Machine-learning estimates, not calculations

crystal & space group & case & theory & result \\
\hline
monoclinic HfO2 & - & Li interstitial next to an extra, interstitial Ni atom & ML-HSE06 & association energy for Li_i(+1) + Ni_i(-1) → Li_i–Ni_i(0) 0.55 eV \\
molybdenite (MoS2) & P63/mmc & Ag_Mo-N_i complex & surrogate HSE06 & binding energy (positive if they attract) (between neutral defects) 1.27 eV \\
2H-WSe2 & - & interstitial Co atom next to Cu at an interstitial site & ML-predicted HSE06 & pair binding energy at total charge +1 0.15 eV \\
zinc-blende InP & - & Ga on the In sublattice with one C atom in place of a host P atom as its nearest neighbour & estimated HSE06 & complex binding energy, C_P(-1) + Ga_In(0) → C_P–Ga_In(-1) -0.07 eV \\